Output of a DFT surrogate for possibly hypothetical materials (not first-principles results)

ML-DFT-HSE06 predicts that Hf2BAsO8 (space group C2, No. 5) has an αe of 13.9 Å³ per formula unit.
ML-DFT-HSE06 predicts that NiBr2 (space group P-3m1, No. 164) has an αe of 8.7 Å³ per formula unit.
ML-DFT-HSE06 predicts that Y2O2(SeO4) (space group C2/c, No. 15) has an αe of 12.1 Å³ per formula unit.
ML-r2SCAN and r2SCAN+rVV10 predicts that PdBrCl3 (space group P1, No. 1) has an αe of 19.7 Å³ per formula unit.
ML-DFT-HSE06 gives Ca5(PO4)3F (space group P-1, No. 2) an αe of 22.4 Å³ per formula unit.
ML-DFT-HSE06 predicts that Sr2HfMo3Pb2O15 (space group P-1, No. 2) has an αe of 40.4 Å³ per formula unit.
ML-r2SCAN and r2SCAN+rVV10 predicts that Bi2AlS4I (space group C2/m, No. 12) has an αe of 34.1 Å³ per formula unit.
ML-DFT-HSE06 predicts that Ca3H24C20O25 (space group P4cc, No. 103) has an αe of 45.8 Å³ per formula unit.